Estimated by a model fitted to DFT

With surrogate HSE06, we obtain for the Cr–Y complex (Cr(i)–Y(Hf)) in HfO2 (No. 29) (remark: shallow levels aren't counted) a transition level above valence band (+3/+2) of 1.4 eV.
With estimated HSE06, we obtain for Cd on Ga's site next to Hf on Ga's site in wurtzite GaN (P63mc) a binding energy (positive if they attract) (Cd_Ga(-1) + Hf_Ga(+1) → Cd_Ga–Hf_Ga(0)) of 0.56 eV.
With surrogate HSE06, we obtain for the Na–W complex (Na(i)–W(In)) in bixbyite In2O3 (remark: shallow levels aren't counted) a transition level above valence band (+3/+2) of 2.56 eV.
With surrogate r2SCAN, we obtain for W hopping between interstitial positions in 4H-SiC (No. 186) (charge state +2) a migration barrier of 2.61 eV.
With ML-HSE06, we obtain for the Sb–Mo complex (Sb(Si)–Mo(Si)) in diamond cubic Si (No. 227) (remark: shallow levels aren't counted) a transition level above valence band (+1/0) of 1.06 eV.
With ML-HSE06, we obtain for the K–vacancy complex (K(i)–V(Si)) in low quartz (SiO2) (remark: shallow levels aren't counted) a transition level above valence band (+1/0) of 2.05 eV.
Calculations on B migration by the interstitial mechanism in ZrO2 (P42/nmc) (tetragonal, charge +1) with estimated r2SCAN yield a migration barrier of 1.3 eV.
With ML-estimated HSE06, we obtain for the Fe–Cu complex (Fe(i)–Cu(i)) in alpha-Al2O3 a binding energy (positive if they attract) (Cu_i(+3) + Fe_i(+3) → Cu_i–Fe_i(+6)) of -2.28 eV.
Calculations on the Ta–Se complex (Ta(Ga)–Se(O)) in β-Ga2O3 with surrogate HSE06 yield a binding energy (positive if they attract) (Se_O(0) + Ta_Ga(0) → Se_O–Ta_Ga(0)) of 0.09 eV.
Calculations on Re on Ga's site next to interstitial Cu in zinc-blende GaAs (F-43m) with estimated HSE06 (remark: shallow levels aren't counted) yield a transition level above valence band (+1/0) of 0.93 eV.
Calculations on the Nb–Li complex (Nb(Ti)–Li(Ti)) in anatase TiO2 with surrogate HSE06 (remark: shallow levels aren't counted) yield a transition level above valence band (0/-2) of 1.41 eV.
With ML-predicted HSE06, we obtain for the Cr–Br complex (Cr(i)–Br(Te)) in cubic CdTe a binding energy (positive if they attract) (Br_Te(+1) + Cr_i(0) + e⁻ → Br_Te–Cr_i(0)) of 0.3 eV.
Calculations on Fe on Sr's site next to interstitial Cr in tetragonal SrTiO3 (I4/mcm) with estimated HSE06 yield a binding energy (positive if they attract) (Fe_Sr(0) + Cr_i(+1) → Fe_Sr–Cr_i(+1)) of 0.76 eV.
Calculations on F on O's site next to P on Hf's site in HfZrO4 (Pc) (an ordered alloy) with ML-HSE06 yield a binding energy (positive if they attract) (between neutral defects) of 1.82 eV.